1. CaNi₅Sb₂Rh₇ (Cm): ML-DFT-r2SCAN reflectivity at 633 nm 63.3 %
2. WNbO4 (C2/m), (40-1) surface: ML-DFT-r2SCAN scalar surface stress ½ Tr f (positive if tensile) 0.73 N/m